Machine-learning estimates, not calculations

Si2N2O (Cmc21), P_Si-K_i pair; ML-estimated HSE06 (remark: shallow levels aren't counted); position of the +2/0 level above the VBM: 3.42 eV
wurtzite AlN, Be_Al-Ni_i complex; ML-estimated HSE06 (remark: shallow levels aren't counted); (+1/0) level measured from the valence band maximum: 2.07 eV
fluorite CaF2, substitutional tin on the calcium sublattice next to an extra, interstitial hydrogen atom; surrogate HSE06 (remark: shallow levels aren't counted); energy of the +3/+1 transition above the valence band top: 4.11 eV
h-BN, Ba on B's site next to Si on B's site; ML-predicted HSE06; fixed-charge binding energy for Ba_B(+1) + Si_B(+1) → Ba_B–Si_B(+2): 0.19 eV